Rough figures, taken from calculations and perturbed at random

Calculations on the Ga_Hf-W_Hf pair in HfZrO4 (space group Pc) (an ordered alloy) with approximate HSE06 (remark: a level of Ga_Hf–W_Hf may be missing) yield a reaction energy gain for Ga_Hf(-1) + W_Hf(+1) → Ga_Hf–W_Hf(0) of 0.36 eV.
With approximate HSE06, we obtain for the P_Se-V_Se pair in 2H-WSe2 (space group P63/mmc) (remark: at or just beyond a band edge in HSE06) a transition level for +1/0 relative to the VBM of 0.73 eV.
With approximate r2SCAN, we obtain for the Cu_Ir–V_Ir complex in Ir (fcc) a migration energy (in all three dimensions) of 2.58 eV.
With approximate HSE06, we obtain for F on O's site next to La on Al's site in α-Al2O3 a binding energy for all-neutral constituents of 1.35 eV.
Calculations on a complex of Ge replacing a Ga atom and Zn replacing a Ga atom in β-Ga2O3 with approximate HSE06 yield a fixed-charge binding energy for Ge_Ga(+1) + Zn_Ga(0) → Ge_Ga–Zn_Ga(+1) of 0.41 eV.
Calculations on a vanadium atom occupying a Si lattice site complexed with a C self-interstitial in 4H-silicon carbide with approximate HSE yield a (+2/+1) charge transition level below the CBM of 2.39 eV.
With approximate HSE06, we obtain for the Al_Si-Zr_Si complex in α-quartz SiO2 (space group P3221) a binding energy (positive if they attract) (Al_Si(-1) + Zr_Si(0) → Al_Si–Zr_Si(-1)) of 0.04 eV.
With approximate HSE06, we obtain for P on In's site next to S on P's site in zinc-blende InP (remark: at or just beyond a band edge in HSE06) a charge transition level (+2/+1) below the conduction band minimum of 1.05 eV.
Calculations on the F_O-F_O pair in α-quartz GeO2 (space group P3121) with approximate HSE06 yield a binding energy (positive if they attract) (F_O(-1) + F_O(-1) → F_O–F_O(-2)) of -0.28 eV.
Calculations on S occupying one Si site and the O interstitial side by side in diamond cubic Si with approximate HSE06 yield a binding energy (positive if they attract) (S_Si(+1) + O_i(0) → S_Si–O_i(+1)) of 0.48 eV.
Calculations on a niobium atom occupying a hafnium site next to a nitrogen atom at an interstitial site in monoclinic HfO2 (space group P21/c) with approximate HSE06 (remark: Nb_Hf–N_i(-2) can rearrange into a lower defect; Nb_Hf–N_i can rearrange into a lower defect) yield a thermodynamic 0/-2 level above the valence band of 3.25 eV.
Calculations on As_int in charge state +3 in SrTiO3 (space group I4/mcm) (tetragonal) with approximate r2SCAN (remark: At the highest saddle the closed shell isn't the lowest electronic state) yield an activation energy for migration (in all three dimensions) of 1.73 eV.
With approximate HSE06, we obtain for Cl substituting for O paired with substitutional Mg on the Cu site at nearest-neighbour distance in Cu2O (space group Pn-3m) (remark: Cl_O–Mg_Cu can rearrange into a lower defect) a binding energy associated with Cl_O(+1) + Mg_Cu(+1) → Cl_O–Mg_Cu(+2) of -0.51 eV.
With approximate HSE06, we obtain for the nearest-neighbour pair of substitutional Zn on the Al site and Mg substituting for Al in wurtzite AlN a binding energy in the neutral charge state of 0.19 eV.
With approximate HSE06, we obtain for an yttrium atom occupying a titanium site beside aluminum at a titanium site in anatase TiO2 (remark: the host may rearrange around Y_Ti(+1)) a pair binding energy at total charge 0 of 0.65 eV.
With approximate HSE06, we obtain for a complex of an Y atom occupying a Sn site and a H_i interstitial in litharge-type SnO an energy gain upon Y_Sn(+1) + H_i(+1) + 2 e⁻ → Y_Sn–H_i(0) of 1.63 eV.